| formula | system | method | result |
|---|---|---|---|
| Co(0001) deposited on Na2O(111) | - | ML-r2SCAN+rVV10 with HSE06 band edges | electron barrier 2.55 eV |
| double perovskite La2ZnIrO6 | neutral vacancy on the O sublattice (VO), O-rich | ML-r2SCAN+rVV10 | formation energy 3.86 eV |